SnSb4Se7 in P-3m1 by ML-r2SCAN+rVV10 and r2SCAN → effective longitudinal optical phonon frequency 18.0 meV
PbCa3S4 in C2/m by ML-r2SCAN → effective longitudinal optical phonon frequency 31.3 meV
ScSbSe3 in R3m by ML-r2SCAN+rVV10 and r2SCAN → effective longitudinal optical phonon frequency 22.7 meV
Ce2Sn2Se5 in P-3m1 by ML-r2SCAN+rVV10 and r2SCAN → effective longitudinal optical phonon frequency 18.7 meV
SrMgGe2O6 in C2/c by ML-r2SCAN → effective longitudinal optical phonon frequency 62.9 meV
CaAl2P2O8F2 in P-4m2 by ML-r2SCAN → effective longitudinal optical phonon frequency 70.8 meV
Ga6Mg6CaS14O2 in Cmc2_1 by ML-r2SCAN → effective longitudinal optical phonon frequency 44.8 meV
Al2Li3Sb2P in P1 by ML-r2SCAN+rVV10 and r2SCAN → effective longitudinal optical phonon frequency 41.1 meV
Sc2Te3PbS in Cm by ML-r2SCAN+rVV10 and r2SCAN → effective longitudinal optical phonon frequency 21.0 meV
MgTiB2O6 in R-3 by ML-r2SCAN → effective longitudinal optical phonon frequency 91.8 meV
AlHfCN in P3m1 by ML-r2SCAN → effective longitudinal optical phonon frequency 80.4 meV
RbGa3Cr2O8(OH)6 in R-3m by ML-r2SCAN → effective longitudinal optical phonon frequency 55.5 meV
HgIn4Te7As2 in P4/nnc by ML-r2SCAN+rVV10 and r2SCAN → effective longitudinal optical phonon frequency 15.0 meV
Pb3Sr2O8 in C2/m by ML-r2SCAN → effective longitudinal optical phonon frequency 54.9 meV
GaMgPS in R3m by ML-r2SCAN → effective longitudinal optical phonon frequency 48.6 meV
Cu3Er9BaSi3S29 in Imm2 by ML-r2SCAN → effective longitudinal optical phonon frequency 27.2 meV
wadeite-type TiRb2Si3O9 by ML-r2SCAN → effective longitudinal optical phonon frequency 67.4 meV
SnCdSe3 in C222_1 by ML-r2SCAN+rVV10 and r2SCAN → effective longitudinal optical phonon frequency 20.0 meV
BeF2 in Ibam by ML-r2SCAN+rVV10 and r2SCAN → effective longitudinal optical phonon frequency 99.2 meV
NH8In8PI10 in P-1 by ML-r2SCAN → effective longitudinal optical phonon frequency 16.0 meV
Ca7H12Br2 in P-6 by ML-r2SCAN → effective longitudinal optical phonon frequency 90.5 meV
C4H12SbAgO12Sr in P1 by ML-r2SCAN+rVV10 and r2SCAN → effective longitudinal optical phonon frequency 42.1 meV
YIn3B4O12 in R32 by ML-r2SCAN → effective longitudinal optical phonon frequency 55.2 meV
Ho2O2GeN2 in P-3m1 by ML-r2SCAN → effective longitudinal optical phonon frequency 67.2 meV
KIn3Cr2O14H6 in R-3m by ML-r2SCAN → effective longitudinal optical phonon frequency 46.6 meV
HgSiSb2 in C2/m by ML-r2SCAN+rVV10 and r2SCAN → effective longitudinal optical phonon frequency 15.7 meV
BiInNi2Ta2 in I-42d by ML-r2SCAN → effective longitudinal optical phonon frequency 30.0 meV
AlScBa2Se5 in Cmc2_1 by ML-r2SCAN+rVV10 and r2SCAN → effective longitudinal optical phonon frequency 24.9 meV
SrIn3AsTe4 in P1 by ML-r2SCAN+rVV10 and r2SCAN → effective longitudinal optical phonon frequency 16.8 meV
MoAlInLi2S3 in P1 by ML-r2SCAN → effective longitudinal optical phonon frequency 30.4 meV
AlAgOS in P3m1 by ML-r2SCAN → effective longitudinal optical phonon frequency 47.1 meV
Lu14YGdO24 in Pmc2_1 by ML-r2SCAN → effective longitudinal optical phonon frequency 65.9 meV